Machine-learning estimates, not calculations

We ran estimated r²SCAN+rVV10 on hexagonal yttrium diboride (10-11) grown on hexagonal pentatitanium trisilicide (10-10) and found that its work of separation is 3.4 J/m².
When L21 Co2FeAl(110) grown on tetragonal lutetium phosphate (100) is calculated with estimated r²SCAN+rVV10 (remark: this method failed a lab check: work of separation), the work of separation is 0.9 J/m².
We ran estimated r²SCAN+rVV10 on hexagonal Ta5N6(0001) grown on cubic carbon(111) (remark: this method failed a lab check: work of separation) and found that its work of separation is 4.4 J/m².
When cubic TaIr3(100) grown on rhombohedral nickel subsulfide (01-12) is calculated with estimated r²SCAN+rVV10, the work of separation is 4.1 J/m².
We ran estimated r²SCAN+rVV10 on bcc lithium(110) grown on hexagonal hafnium(10-11) and found that its work of separation is 1.8 J/m².
We ran estimated r²SCAN+rVV10 on monoclinic tantalum diantimonide (20-1) grown on cubic calcium sulfide (100) (remark: this method failed a lab check: work of separation) and found that its work of separation is 0.4 J/m².
When tetragonal Nb3Si2(100) grown on cubic hafnium nitride (100) is calculated with estimated r²SCAN+rVV10, the work of separation is 2.5 J/m².
We ran estimated r²SCAN+rVV10 on Cmcm V2B3(111) on P-3m1 Ag2BaS2(0001) (remark: this method failed a lab check: work of separation) and found that its work of separation is 1.4 J/m².